Formula  Symmetry  Case  Method  Remark  Result
monoclinic Ca6Ni4Mn5O20  C2, monoclinic  -  ML-r²SCAN+U  -  E_form -2.26 eV per atom
Ge20Sb21S59 glass  -  -  an ML model of a learned potential  -  density (d) 3.49 g/cc
monoclinic MgV2Si21O48  C2, monoclinic  -  ML-r²SCAN+rVV10  -  estimated bandgap 2.62 eV
DyRe4Al8  I4/mmm  -  ML-r²SCAN  -  E_form -0.45 eV per atom
tetragonal Zn2PdSnS4  I-42m, tetragonal  -  ML-r²SCAN  -  B_0 73 GPa
cubic Ti3RaC (110)  Pm-3m, cubic  -  ML-r²SCAN  -  surface energy σ 1.10 J/m2
trigonal RbGa14Si2B6 (001)  P-3m1, trigonal  -  ML-r²SCAN  -  surface energy σ 0.39 J/m2
Ir3Y on top of a-HfO2, interfacial oxygen 2 nm⁻²  -  -  ML-r²SCAN  a learned potential made the glass; this method failed a lab check  gate electrode EWF 4.28 eV
La2CaMg16  R3m  -  ML-r²SCAN  -  estimated bandgap 0.00 eV
SrCrO4  I41/amd  -  ML-r²SCAN  -  m_h 4.8 m₀
α-Ti3AlC2(0001)/cubic SiC2N4(100) contact  -  -  ML-r²SCAN+rVV10 with HSE06 band edges  this method failed a lab check  n-type SBH 2.61 eV
monoclinic Cs3GeSe3 (11-1)  C2/c, monoclinic  -  ML-r²SCAN  -  surface energy σ 0.20 J/m2
cubic GaP(110)/orthorhombic KNbO3(010)  -  -  ML-r²SCAN+rVV10  this method failed a lab check  interface separation energy 1.05 J/m2
46.7SiO2·24.4TiO2·11.1Ta2O5·17.8HfO2 glass  -  -  ML-r²SCAN  a learned potential made the glass  static relative permittivity 10.4
triclinic Au2ScInO4  P1, triclinic  vacancy-mediated scandium self-diffusion, ion charge: 2, path: the easiest  ML-r²SCAN on a learned potential's paths  -  migration energy 2.28 eV
monoclinic RbOsOCl4  C2/m, monoclinic  -  ML-r²SCAN+rVV10  -  E_form -1.29 eV per atom
monoclinic C11H9ICuN9  P21/m, monoclinic  -  ML-r²SCAN+rVV10  -  CBM effective mass 6.1 m₀
monoclinic Sr3Sn4P6  P21/m, monoclinic  -  ML-r²SCAN  -  electronic part of the relative permittivity at the r²SCAN level 9.5
hexagonal CsLi4S3 (0001)  P6222, hexagonal  -  ML-r²SCAN  -  surface energy σ 0.26 J/m2
tetragonal ScAu5Zn4 (100)  P4/mmm, tetragonal  -  ML-r²SCAN  -  work function φ 4.39 eV
monolayer InSe on TiN(110)  -  -  ML-r²SCAN+rVV10 with HSE06 band edges  this method failed a lab check  n-type SBH 0.64 eV
orthorhombic ZnBeTe2  Pmn21, orthorhombic  tellurium-on-zinc antisite defect  ML-r²SCAN+rVV10 with HSE06 band edges  further charges may be stable  (+/0) level relative to the valence band maximum 0.33 eV
monolayer Bi2Se3/Sb(01-12) interface  -  -  ML-r²SCAN+rVV10  -  unrelaxed W_sep 0.34 J/m2
monoclinic La5Ta2O12 (11-1)  C2/m, monoclinic  -  ML-r²SCAN  -  surface energy σ 0.91 J/m2